Calculated results with some random noise added

We ran approximate HSE06 on Al at a Hf site next to substitutional Al on the Hf sublattice in monoclinic HfO2 (space group P21/c) and found that its charge-conserving binding energy for Al_Hf(-1) + Al_Hf(-1) → Al_Hf–Al_Hf(-2) is 0.23 eV.